Surrogate-model predictions for known or invented materials:

Compound, Symmetry, Case, Theory, Remark, Result
Be solute in Pt at 550 K, -, -, ML-r²SCAN, -, free energy of segregation to grain boundaries -0.40 eV
Ni₅Ga₃/6H-SiC(0001) Schottky contact, -, -, ML-r²SCAN, -, interface energy 1.45 J/m²
Sr6ZnCd3Cu2As6, R3m, (12-32) surface, ML-LDA, -, surface energy 0.80 J/m2
monolayer GeSe on Cd(0001), -, -, ML-r2SCAN+rVV10, -, unrelaxed work of separation 0.55 J/m²
"LaGa₀.₅Y₀.₅O₃/LaAl₀.₂₅Sc₀.₇₅O₃ heterojunction, (001) orientation, at the in-plane lattice constant of Ba₀.₅Pb₀.₅ZrO₃", -, -, an ML model of a dielectric-dependent hybrid + spin-orbit coupling, this method failed a lab check, hole barrier from the first layer into the second -0.08 eV
ordered LiHf₀.₂₅Ti₀.₇₅Tl₃O₄, I4₁/a, -, ML-r2SCAN+rVV10, -, hole mass 1.82 m_e
BaO, P6₃/mmc, interstitial palladium atom (Pdᵢ), "an ML model of the study of a defect (r2SCAN, against HSE06's band edges)", further charges may be stable, "defect's formation energy in mid-gap, under the growth that favours it 3.84 eV"
Hg0.1875Zn0.8125S0.25Se0.75/Sn on Ge(110), -, -, ML-HSE06 + spin-orbit coupling, this method failed a lab check, electron barrier from the first layer into the second 0.09 eV
(0001)-oriented RbBi₂Te₄ surface, R3̄m, -, an ML model of the study of adsorption in HSE06 (starting from r2SCAN+rVV10's structures), -, adsorption energy of S by HSE06 0.92 eV
OZrSnN, P-6m2, -, ML-r²SCAN, -, estimated band gap 0.00 eV
Cu₂InMnO₄, P3̄m1, -, ML-r²SCAN, -, electronic permittivity by r2SCAN 6.38
ZrSi/diamond(100) Schottky contact, -, -, ML-r²SCAN, -, interface energy 3.61 J/m²
Rb₃GeF₅, P4/mbm, -, ML-r²SCAN, -, hole mass 3.7 m_e
amorphous Mg52Si45Y3 oxide, -, -, an ML model of a learned potential, -, density 2.76 g/cm³
Ti₃₅Zn₄Co₂₈Pd₇Ru, C2/m, -, ML-r²SCAN, -, shear modulus 78 GPa
(112̄0)-oriented Be₃Os₃GeP₂ surface, P6̄2m, -, ML-r²SCAN, -, surface energy 1.37 J/m2
BiGaO₃, Pnma, -, ML-r²SCAN, without LO-TO splitting, top optical phonon 629 cm-1
C18H36I20N4, P-1, -, ML-r2SCAN+rVV10, -, mean electron mass 1.44 m_e
a-SiO₂/a-HfO₂ (oxide layer: 75% Ge + 25% Sr), -, -, ML-r²SCAN, a learned potential made the glass; this method failed a lab check; the HfO2 is largely crystalline, threshold shift -0.407 V
MgSb₂S₄, C2/m, -, ML-DD-r2SCANH with spin-orbit coupling, -, estimated band gap 2.26 eV
Rh(111) on Ni2Si(101) (Co2Si structure), -, -, ML-r2SCAN+rVV10, this method failed a lab check, work of separation 4.51 J/m²
Cr₃₁TcTe₁₆Se₃₂, Cm, -, ML-r2SCAN+rVV10, -, shear modulus 31.0 GPa
Cu2BeSiS4, I-42m, Pm on Cu's site, ML-DD-RSH-CAM, further charges may be stable; 4f levels left out, transition level above valence band (+1/0) 1.91 eV
Cs6Na3GaSb4, P63/mmc, at 300 K, ML-r2SCAN+rVV10, -, isotopically pure lattice thermal conductivity 0.52 W/(m K)